* HfZrW4N8 (Cmcm): ML-r²SCAN+rVV10 K_0 273 GPa
* Pt3Ag7AlMg (#215): ML-r²SCAN+rVV10 K_0 139 GPa
* AgNb2LiC2O10 (#14): ML-r²SCAN K_0 74 GPa
* Ag3VTa4 (#123): ML-r²SCAN K_0 158 GPa
* Ti3P-type Ta3Ge: ML-r²SCAN+rVV10 K_0 217 GPa
* CuIr2MgLa4 (#166): ML-r²SCAN K_0 65 GPa
* Rh12Pt2MoTa (#157): ML-r²SCAN K_0 285 GPa
* Ta2AsTe2 (R-3m): ML-r²SCAN+rVV10 K_0 50.5 GPa